At the ML-DFT-r2SCAN level, Hf2BSe [R-3m] shows a ρλ along the worst axis of 66 ×10⁻¹⁶ Ω m².
According to ML-r2SCAN+U+rVV10, Ca3Mn12CrO16F16 [P-1] has a VB1–VB2 splitting in the spin channel of the VBM of 0.06 eV.